| compound | symmetry | method | universal anisotropy index (5G_V/GR + KV/KR − 6) |
|---|---|---|---|
| monoclinic Ti2GaSiTe8 | P2/m | ML-r²SCAN+rVV10 | 2.1 |